Ca₂CuLa₆Ru (space group R3m)
functional: ML-r2SCAN
real part of the dielectric function at 633 nm: -6.1

BaGa₂La₂Pd₂ (space group R3̄m)
functional: ML-r2SCAN
real part of the dielectric function at 633 nm: -4.7

Al₂Fe₃RuY₇ (space group P4/mmm)
functional: ML-r2SCAN
real part of the dielectric function at 633 nm: 1.1

InPt₉Y₂ (space group P4/mmm)
functional: ML-r2SCAN
real part of the dielectric function at 633 nm: 11.9